Surrogate-model predictions

formula	theory	remark	result
CuGaSe<sub>2</sub>(101)/cubic GeTe(110) interface	estimated r²SCAN+rVV10	-	work of interfacial separation 0.56 J m-2
P-31m CaSb2O6(10-12) on I41/a CaZnF4(001)	estimated r²SCAN+rVV10	-	work of interfacial separation 1.31 J m-2
V(110) on Ga-ended Ti2GaC(0001) (211 MAX structure)	estimated r²SCAN+rVV10	this method has passed no lab check, and failed one on pairs that react	work of separation (WoS) 4.05 J m-2
Ti<sub>2</sub>AlC(0001)/Sm<sub>2</sub>O<sub>2</sub>Te(103) interface	estimated r²SCAN+rVV10	this method failed a lab check: work of separation	work of interfacial separation 2.32 J m-2